# Predictions of a model fitted to DFT for known or invented materials

ML-r2SCAN with HSE06 band edges gives Cl at the S position (Cl_S) in AuGaS2 (Cc, monoclinic) (in the growth that favours it most) (remark: further charges may be stable) a defect formation energy E^f for a mid-gap Fermi level of 1.59 eV. ML-r2SCAN with HSE06 band edges predicts that Y at the Zn position (Y_Zn) in As2O8SrZn2 (P2_1/c, monoclinic) (in the growth that favours it most) (remark: further charges may be stable) has a defect formation energy E^f for a mid-gap Fermi level of 0.79 eV. ML-r2SCAN with HSE06 band edges predicts that O at the P position (O_P) in ruthenium tetraphosphide (P-1, triclinic) (in the growth that favours it most) (remark: further charges may be stable) has a defect formation energy E^f for a mid-gap Fermi level of 2.28 eV. ML-r2SCAN with HSE06 band edges gives W at the Nb position (W_Nb) in lutetium niobate (I4_1/a, tetragonal) (in the growth that favours it most) (remark: further charges may be stable) a defect formation energy E^f for a mid-gap Fermi level of -1.18 eV. ML-r2SCAN+rVV10 with HSE06 band edges gives S on Si's site in Bi2SiS5 (P212121) (in the growth that favours it most) (remark: further charges may be stable) a defect formation energy E^f for a mid-gap Fermi level of 1.66 eV. an ML model of the study of a defect (r2SCAN+rVV10, against HSE06's band edges, with one trapped carrier's self-interaction removed) gives Cu at the H position (Cu_H) in HSSm (P6_3/mmc, hexagonal) (remark: further charges may be stable) a defect formation energy at mid-gap under the most favorable growth conditions of 1.15 eV. ML-r2SCAN with HSE06 band edges predicts that Br at the S position (Br_S) in As5Cs5S15Sn2 (P2_1, monoclinic) (in the growth that favours it most) (remark: further charges may be stable) has a defect formation energy E^f for a mid-gap Fermi level of 0.97 eV. ML-r2SCAN+rVV10 with HSE06 band edges gives a Lu vacancy defect (Vac_Lu) in BrLuO4W (P4/nmm, tetragonal) (in the growth that favours it most) (remark: further charges may be stable) a defect formation energy E^f for a mid-gap Fermi level of 3.97 eV. ML-r2SCAN+rVV10 with HSE06 band edges predicts that Er at the La position (Er_La) in Bi4Cu3La3 (I-43d, cubic) (in the growth that favours it most) (remark: further charges may be stable) has a defect formation energy E^f for a mid-gap Fermi level of 0.23 eV. ML-r2SCAN with HSE06 band edges predicts that S on O's site in LaAlO3 (R-3c) (in the growth that favours it most) (remark: further charges may be stable) has a defect formation energy E^f for a mid-gap Fermi level of 3.21 eV. an ML model of the study of a defect (r2SCAN, against HSE06's band edges) gives an Al interstitial defect (Al_i) in BaO5Sr2Ti (Immm, orthorhombic) (remark: further charges may be stable) a defect formation energy at mid-gap under the most favorable growth conditions of -0.64 eV. ML-r2SCAN with HSE06 band edges predicts that O on F's site in Ba5V3O12F (P63/m) (in the growth that favours it most) (remark: further charges may be stable) has a defect formation energy E^f for a mid-gap Fermi level of 0.48 eV. ML-r2SCAN with HSE06 band edges gives a Cu interstitial defect (Cu_i) in RhSeY (P2_13, cubic) (in the growth that favours it most) (remark: further charges may be stable) a defect formation energy E^f for a mid-gap Fermi level of 1.50 eV. ML-r2SCAN+rVV10 with HSE06 band edges predicts that Co at the Sb position (Co_Sb) in As3Ga4Sb (P-43m, cubic) (in the growth that favours it most) (remark: further charges may be stable) has a defect formation energy E^f for a mid-gap Fermi level of 1.64 eV. ML-r2SCAN with HSE06 band edges predicts that F at the O position (F_O) in Hf3O8Sn (P2, monoclinic) (in the growth that favours it most) (remark: further charges may be stable) has a defect formation energy E^f for a mid-gap Fermi level of -0.19 eV. ML-r2SCAN with HSE06 band edges predicts that Se at the P position (Se_P) in Ag3P6Si3Sn2 (I-43m, cubic) (in the growth that favours it most) (remark: further charges may be stable) has a defect formation energy E^f for a mid-gap Fermi level of 1.26 eV.